# Predictions of a model fitted to DFT for real and hypothetical materials

Q: What does ML-r2SCAN with HSE06 band edges give for Pd₃Pb on β-Ga₂O₃ (010) (remark: this method failed a lab check)?
A: The Schottky barrier height for electrons is 1.2 eV.

Task: estimate the ML-r2SCAN with HSE06 band edges result for CoSn₂ on AlSb (110) (remark: this method failed a lab check).
Answer: Schottky barrier height for electrons 1.0 eV

Q: What does ML-r2SCAN with HSE06 band edges give for C49-TiSi2 on AlN(0001) (remark: this method failed a lab check)?
A: The Schottky barrier height for electrons is 2.6 eV.

Q: What does ML-r2SCAN with HSE06 band edges give for Rh₂P on SiGe (001) (remark: this method failed a lab check)?
A: The Schottky barrier height for electrons is 0.7 eV.